Estimates, from a fitted model

For each compound: ML-estimated characteristic Debye temperature [kelvin]; ML-estimated thermal conductivity [W/(m K)]
TaSe1.63Te0.37: 178, 4.68
CaPd1.97As1.8Bi0.2: 256, 29.6
SrNi2Sb2Se2O4: 249, 1.65
Sr3Mn3Ag6Sb8: 177, 4.06
CsPt2O3: 189, 3.82
Li7In2: 260, 35.3
Au0.4O0.6Se2: 148, 1.21
PrNi2P0.6Sn1.4: 295, 17.5
LuB2N: 548, 27.5
Pt2Cu: 289, 65
Ga5BPt: 291, 22.5
Pt0.74Ta0.26: 284, 18.0
LiY7Hg3S14: 241, 1.43
ZnCoF4: 419, 3.07
RbNiSe2: 168, 1.47
Zr2Ni0.57Fe0.43: 230, 6.8
Ce6Fe6As17: 289, 1.88
ordered Ga0.5Al0.5Bi (I-42d): 198, 8.0
LaHfTa: 168, 9.6
Pb0.7Sn0.3S0.09Te0.91: 177, 1.23
CuIr2Te3.8S0.2: 159, 3.04
NaNiP: 346, 14.3
Rb6CoAs2: 123, 0.76
BaYb2P2: 235, 1.66